Fm$\bar{3}$m NaBr(100) on a Fm$\bar{3}$m ThO$_2$(111) substrate by ML-r2SCAN+rVV10 with HSE06 band edges → VBO (NaBr relative to ThO$_2$) 0.10 eV
Bi(0001) in contact with MgO(110) by ML-r2SCAN+rVV10 with HSE06 band edges → electron Schottky barrier 3.68 eV
Gd$_4$P$_2$Ru$_2$PtPb$_3$O$_{21}$ (C2/c) by ML-DFT-HSE06 → predicted bandgap 1.98 eV
LiTaSeS (P6$_3$mc) by ML-DFT-r2SCAN → effective mass of holes 0.61 m0
Sn(100) in contact with SrO(001) by ML-r2SCAN+rVV10 (remark: this method failed a lab check) → interface separation energy 0.67 J m-2
ZnAl2O4 (Fd-3m), Be on Zn's site by ML-r2SCAN with HSE06 band edges (remark: further charges may be stable) → (1-/0) level relative to the valence band maximum 6.18 eV
amorphous Fe62Si22P16 by ML-DFT-r2SCAN (remark: a learned potential made the glass) → E$_{form}$ -0.12 eV atom⁻¹
Gd$_2$CoHg (Fm$\bar{3}$m), (100) facet by ML-r2SCAN+rVV10 → vacuum work function 3.46 eV
Ca$_3$CoPd$_{14}$Au$_3$ (P4/mmm) by ML-DFT-r2SCAN → α$_V$/3 at room temperature 13.7 ×10⁻⁶ K⁻¹
Si24H24CuCl6O8Se2 (P-1) by ML-r2SCAN+rVV10 → elastic shear modulus 6.9 GPa
NaAgTiO$_3$ (C2/c) by ML-DFT-HSE06 (remark: without LO-TO splitting) → highest-frequency Γ mode without LO–TO splitting 785 cm⁻¹
ZrMg$_5$Zn$_7$ (Imm2), (001) facet by ML-RPBE → E$_{ad}$ of H using RPBE -0.26 eV
CsBaP (F$\bar{4}$3m), (310) facet, from the bulk band edges by ML-DFT-HSE06 → ionisation energy 2.33 eV
Ba$_6$Ca$_3$Tb$_2$Sn$_8$O$_{28}$ (I4/mmm) by ML-DFT-r2SCAN → effective mass of holes 2.38 m0
C14H15ClO2 (P21) by ML-DD-RSH-CAM with spin-orbit coupling → predicted bandgap 6.31 eV
orthorhombic LaMgPdZn2 (Imm2) by ML-DFT-r2SCAN → heat of formation -0.48 eV atom⁻¹
non-crystalline silver-germanium-sulfur (60 at.% Ag, 8 at.% Ge and 32 at.% S) by ML-r2SCAN with HSE06's shift (remark: a learned potential made the glass; this method failed a lab check) → predicted optical band gap E$_g$ from the Tauc plot 1.25 eV
ScNb$_2$C$_2$ (R$\bar{3}$m) by ML-DFT-r2SCAN → intrinsic resistivity at 300 K 23.7 μΩ-cm
cubic Cr$_3$B$_7$O$_{13}$Cl boracite by ML-DFT-HSE06 → predicted bandgap 4.37 eV
amorphous Ge58Se33Te9 by ML-r2SCAN+rVV10 (remark: a learned potential made the glass) → E$_{form}$ -0.02 eV atom⁻¹
CaLaMgTaO$_6$ (P2$_1$), (10$\bar{1}$) facet by ML-DFT-r2SCAN → ionisation energy 6.03 eV
amorphous Zn51Sn28Al18In3 oxide by ML-r2SCAN+rVV10 (remark: a learned potential made the glass) → E-modulus 115 GPa
MgInVO$_4$ (P4$_1$22) by ML-DFT-r2SCAN → high-frequency relative permittivity 4.41
junction between Al$_{0.4375}$Ga$_{0.5625}$As$_{0.3125}$P$_{0.6875}$ and Hg$_{0.125}$Zn$_{0.875}$S$_{0.125}$Se$_{0.875}$ grown on GaP(001) by ML-HSE06 with spin–orbit coupling (remark: this method failed a lab check) → VBO (Al$_{0.4375}$Ga$_{0.5625}$As$_{0.3125}$P$_{0.6875}$ relative to Hg$_{0.125}$Zn$_{0.875}$S$_{0.125}$Se$_{0.875}$) 0.18 eV